1. As(01-12)/1L-InSe: ML-r2SCAN+rVV10 work of separation without relaxation 0.28 J m⁻²
2. monolayer HfSe2 on Ta2Se: ML-r2SCAN+rVV10 work of separation without relaxation 0.38 J m⁻²
3. AuAl2(111)/1L-GaTe: ML-r2SCAN+rVV10 work of separation without relaxation 0.44 J m⁻²
4. monolayer WSSe (S side down) on PdBi2: ML-r2SCAN+rVV10 work of separation without relaxation 0.35 J m⁻²
5. IrO2(110)/1L-Bi2Te3: ML-r2SCAN+rVV10 work of separation without relaxation 1.39 J m⁻²
6. Mg(10-10)/1L-PtS2: ML-r2SCAN+rVV10 work of separation without relaxation 1.71 J m⁻²
7. CuZn(110)/1L-PtTe2: ML-r2SCAN+rVV10 work of separation without relaxation 0.96 J m⁻²
8. Sn(100)/1L-Bi2Te3: ML-r2SCAN+rVV10 work of separation without relaxation 0.40 J m⁻²
9. Bi(01-12)/1L-Bi2Te3: ML-r2SCAN+rVV10 work of separation without relaxation 0.35 J m⁻²
10. Mo(100)/1L-SnSe: ML-r2SCAN+rVV10 work of separation without relaxation 4.35 J m⁻²
11. Cu(111)/1L-arsenene: ML-r2SCAN+rVV10 work of separation without relaxation 1.22 J m⁻²
12. monolayer GaTe on MoSi2(110): ML-r2SCAN+rVV10 work of separation without relaxation 0.81 J m⁻²
13. monolayer h-BN on TiSe2: ML-r2SCAN+rVV10 work of separation without relaxation 0.26 J m⁻²
14. monolayer InSe on Zn(0001): ML-r2SCAN+rVV10 work of separation without relaxation 0.35 J m⁻²
15. Ga(010)/1L-GaTe: ML-r2SCAN+rVV10 work of separation without relaxation 0.41 J m⁻²
16. AuIn2(111)/1L-MoS2: ML-r2SCAN+rVV10 work of separation without relaxation 0.47 J m⁻²
17. monolayer PtS2 on ZrSiS: ML-r2SCAN+rVV10 work of separation without relaxation 0.28 J m⁻²
18. Al(110)/1L-WSSe (S side down): ML-r2SCAN+rVV10 work of separation without relaxation 0.59 J m⁻²
19. Ga(010)/1L-TiS3: ML-r2SCAN+rVV10 work of separation without relaxation 1.04 J m⁻²
20. monolayer WSSe (Se side down) on Au(100): ML-r2SCAN+rVV10 work of separation without relaxation 0.67 J m⁻²
21. Ni(111)/1L-WSe2: ML-r2SCAN+rVV10 work of separation without relaxation 1.07 J m⁻²
22. In(101)/1L-MoS2: ML-r2SCAN+rVV10 work of separation without relaxation 0.46 J m⁻²
23. AuIn2(111)/1L-Bi2Se3: ML-r2SCAN+rVV10 work of separation without relaxation 0.50 J m⁻²
24. In(101)/1L-WSi2N4: ML-r2SCAN+rVV10 work of separation without relaxation 0.32 J m⁻²
25. monolayer GaS on Ir(111): ML-r2SCAN+rVV10 work of separation without relaxation 0.90 J m⁻²
26. monolayer SnS2 on graphite: ML-r2SCAN+rVV10 work of separation without relaxation 0.28 J m⁻²
27. TiTe2/1L-GaSe: ML-r2SCAN+rVV10 work of separation without relaxation 0.25 J m⁻²
28. TaSe2/1L-BiOI: ML-r2SCAN+rVV10 work of separation without relaxation 0.24 J m⁻²
29. Tl(0001)/1L-ZrSe2: ML-r2SCAN+rVV10 work of separation without relaxation 0.62 J m⁻²
30. monolayer SnSe2 on TiN(100): ML-r2SCAN+rVV10 work of separation without relaxation 1.16 J m⁻²
31. Au(110)/1L-arsenene: ML-r2SCAN+rVV10 work of separation without relaxation 1.00 J m⁻²
32. In(101)/1L-PtSe2: ML-r2SCAN+rVV10 work of separation without relaxation 0.56 J m⁻²